Compound & Space group & System & Method & Remark & Result \\
\hline
sodium dichromate & P-1 & - & ML-DFT-r2SCAN & - & shear modulus μ 15 GPa \\
Hf (0001) (P6_3/mmc) contact to Ca5P3O12F (0001) (P6_3/m) & - & - & ML-r2SCAN+rVV10 with HSE06 band edges & this method failed a lab check & Schottky barrier to the conduction band 2.6 eV \\
Cr1 Ga1 Rh1 Ti1 & Imm2 & one chromium and one rhodium atom with their lattice sites swapped, charge: 0 & ML-DFT-r2SCAN & - & formation energy of a close antisite pair 0.3 eV \\
amorphous 53.8SiO2–17B2O3–29.2GeO2 (mol%) & - & - & ML-DFT-r2SCAN & a learned potential made the glass & static dielectric constant 4.1 \\
Ba2MgAu3P4 & R-3m & - & ML-DFT-r2SCAN & - & plasma energy 3.3 eV \\
Br6 Mn2 V1 & C2/m & - & ML-r2SCAN+U+rVV10 & - & CBM effective mass 2.1 m_e \\
Be1 Ga6 K1 P3 Te6 & C2/m & - & ML-DFT-r2SCAN & - & directionally averaged lattice thermal conductivity κl at room temperature for a monoisotopic composition (Peierls–Boltzmann equation, r2SCAN) 1.6 W/mK \\
Ca2 F2 S1 Te1 Zn2 & P4mm & - & ML-DFT-r2SCAN & - & mh 0.6 m_e \\
As4 Cd1 Cu3 Sr2 & P-4m2 & - & ML-DFT-r2SCAN & - & B0 74 GPa \\
NiPtF6 & Fm-3m & - & ML-r2SCAN+U & - & mh 5 m_e \\
monolayer SnO on RuO2(110) & - & - & ML-r2SCAN+rVV10 with HSE06 band edges & this method failed a lab check & Schottky barrier to the conduction band 2.3 eV \\
SrO (100) (Fm-3m)/CaCrO4 (100) (I4_1/amd) stack & - & - & ML-r2SCAN+rVV10 & this method failed a lab check & separation work 0.5 J/m2 \\
BN (110) (F-43m)/CaAgAs (10-10) (P-62m) stack & - & - & ML-r2SCAN+rVV10 & this method failed a lab check & separation work 0.9 J/m2 \\
bilayer La2NI2 & - & - & ML-r2SCAN+rVV10 & this method failed a lab check & interfacial work of separation 0.23 J/m2 \\
S6 Ti1 Zr2 & C2/m & Nb_{Ti} & ML-r2SCAN+rVV10 with HSE06 band edges & further charges may be stable & transition level ε(+/0) measured from the VBM 0.9 eV \\
VS2–1L PtTe2 interface & - & - & ML-r2SCAN+rVV10 with HSE06 band edges & this method failed a lab check & Schottky barrier to the conduction band 0.9 eV \\